Estimates for ideal, clean interfaces

I41/amd ZrSiO4(110) on P4/nmm LaSF(001) by ML-estimated r2SCAN+rVV10 => W_sep 0.5 J m⁻²
hexagonal Zn(0001) deposited on cubic HfN(100) by ML-estimated r2SCAN+rVV10 => W_sep 1.8 J m⁻²
orthorhombic CsS(101) deposited on HfO2(011) (Pbca) by ML-estimated r2SCAN+rVV10 => W_sep 0.7 J m⁻²
cubic NiMnSb(111) deposited on orthorhombic Mg2SiO4(100) by ML-estimated r2SCAN+rVV10 (remark: this method failed a lab check: work of separation) => W_sep 1.3 J m⁻²